## Ni$_{2}$OPdSi$_{2}$ (#99)
ML-r2SCAN results
interband ε2 (1.25 eV): 18

## BaOs$_{2}$Ga$_{3}$ (#63)
ML-r2SCAN results
interband ε2 (1.25 eV): 26

## SeAgAl (#44)
ML-r2SCAN results
interband ε2 (1.25 eV): 3.8

## La$_{2}$YIr$_{2}$ (#65)
ML-r2SCAN results
interband ε2 (1.25 eV): 25

## Mo$_{6}$ReIr (#200)
ML-r2SCAN results
interband ε2 (1.25 eV): 55

## Ta$_{9}$Zn$_{5}$Ir$_{13}$Rh (#47)
ML-r2SCAN results
interband ε2 (1.25 eV): 28

## LaAu4Se (F-43m)
ML-r2SCAN results
interband ε2 (1.25 eV): 16

## YAlPtGa (#186)
ML-r2SCAN results
interband ε2 (1.25 eV): 22

## YHf6Si2Ag2Ru6 (P-3m1)
ML-r2SCAN results
interband ε2 (1.25 eV): 27

## VMo$_{2}$Rh$_{9}$ (#123)
ML-r2SCAN results
interband ε2 (1.25 eV): 68

## tetragonal Ga2ZnMgLa (I-4m2, No. 119)
ML-r2SCAN results
interband ε2 (1.25 eV): 28

## Ta5VMn4 (P4/mmm)
ML-r2SCAN results
interband ε2 (1.25 eV): 28